Machine-learning estimates for real and hypothetical materials

With ML-r²SCAN+D3, we obtain for Sb0.3Te0.47S0.23 glass (remark: a learned potential made the glass) an estimated bandgap without tail states of 1.03 eV.
With ML-HSE06, we obtain for Ge0.21Si0.12Te0.25Se0.42 glass (remark: a learned potential made the glass) an estimated bandgap without tail states of 1.83 eV.